## a-Ag0.81As0.12W0.07
ML-r2SCAN+rVV10 results
remark: a learned potential made the glass
E_form: 0.2 eV atom⁻¹

## TiN(100)/monolayer Sb2Te3
ML-r2SCAN+rVV10 results
unrelaxed separation energy per unit area: 0.7 J/m²

## non-crystalline Al0.67B0.14Ca0.13Ti0.06O1.47
ML-r2SCAN+rVV10 results
remark: a learned potential made the glass
E_form: -3.2 eV atom⁻¹

## monolayer MoTe2 channel with a Ba0.8Lu0.2O0.8N0.2 dielectric
ML-r2SCAN with hybrid band edges results
remark: a learned potential made the glass; this method failed a lab check
conduction band offset (Ba0.8Lu0.2O0.8N0.2 relative to MoTe2): 1.6 eV